Crystal & Space group & Method & C44 [GPa] \\
\hline
Ba$_{3}$Mg$_{5}$MnTi$_{7}$O$_{24}$ & Cm & ML-r2SCAN+U & 73.5 \\
MnGe$_{5}$ & Cmmm & ML-r2SCAN meta-GGA & 37.4 \\
C$_{4}$H$_{4}$CuN$_{3}$O$_{3}$ & Pnma & ML-r2SCAN+rVV10 & 11.3 \\
YMgCu$_{2}$Ge$_{2}$ & P$\bar{3}$m1 & ML-r2SCAN meta-GGA & 50.5 \\
Cu2MnV3(PO4)6 & P1 & ML-r2SCAN+U & 47.9 \\
Ti$_{2}$Ni$_{2}$Ir$_{2}$ZnAl & P$\bar{4}$m2 & ML-r2SCAN meta-GGA & 117.9 \\
Ca$_{3}$PtZn$_{3}$Ge$_{2}$ & P$\bar{6}$2m & ML-r2SCAN meta-GGA & 50.5 \\
Ta2Se3Ga5Si5 & P-6m2 & ML-r2SCAN meta-GGA & 16.0 \\
YNiIn11 & C222 & ML-r2SCAN meta-GGA & 13.4 \\
Sr14Sc6Ag5Sn21Pt7 & P63/mmc & ML-r2SCAN meta-GGA & 31.5 \\
LaHfPaO$_{6}$ & P$\bar{3}$1c & ML-r2SCAN meta-GGA & 58.3 \\
BiCa2IrO8 & Cmmm & ML-r2SCAN meta-GGA & 44.6 \\
SrPtGe$_{2}$ & Immm & ML-r2SCAN meta-GGA & 47.5 \\
KTmAgO$_{2}$ & Pc & ML-r2SCAN meta-GGA & 24.0 \\
AlNi$_{2}$Zn & I4/mmm & ML-r2SCAN meta-GGA & 125.3 \\
AmOCl & P4/nmm & ML-r2SCAN meta-GGA & 31.3 \\
TbPdGa2 & Cmcm & ML-r2SCAN meta-GGA & 57.8 \\
Y7Sc2Te7S & R-3m & ML-r2SCAN+rVV10 & 49.4 \\
Ca2In9Cu2Sn3 & P4/mmm & ML-r2SCAN meta-GGA & 13.7 \\
LaPt$_{2}$GaSi & P4/nmm & ML-r2SCAN meta-GGA & 59.2 \\
YBi$_{7}$P$_{2}$O$_{17}$ & C2/c & ML-r2SCAN meta-GGA & 34.7 \\
CaAg$_{6}$Pa$_{6}$S & P2 & ML-r2SCAN meta-GGA & 34.2 \\
LiLaO2 & Pnma & ML-r2SCAN meta-GGA & 50.8 \\
MgP$_{6}$N$_{12}$H$_{4}$ & Cmce & ML-r2SCAN meta-GGA & 84.0 \\
Ga4V2O9 & C2/m & ML-r2SCAN+U & 78.6 \\
Hf$_{2}$Ga$_{2}$C & R$\bar{3}$m & ML-r2SCAN meta-GGA & 67.0 \\
BaAlGe$_{3}$ & I4mm & ML-r2SCAN meta-GGA & 40.9 \\
Ca12La3Zn2Pd17Au2 & C2/m & ML-r2SCAN meta-GGA & 26.6 \\
Li4CrW2SbO12 & P1 & ML-r2SCAN+U & 109.2 \\
Ti$_{4}$MoCu & R3m & ML-r2SCAN meta-GGA & 46.0 \\
LiI·2H$_{2}$O & P$\bar{1}$ & ML-r2SCAN+rVV10 & 5.1 \\
NiPd2Cd & P4/mmm & ML-r2SCAN meta-GGA & 76.2 \\